Calculated results with some random noise added

{"compound": "rhombohedral perovskite LaAlO3", "system": "complex of a Sr_La substitution and an O vacancy", "method": "approximate HSE06", "binding energy (positive if they attract) (Fermi level at the conduction band's bottom) [eV]": -0.2}
{"compound": "BN", "space_group": "F-43m", "system": "S in place of one N atom next to a vacant N site", "method": "approximate HSE06", "remark": "S_N–v_N can rearrange into a lower defect; v_N can rearrange into a lower defect", "binding energy (Fermi level at mid-gap) [eV]": -0.17}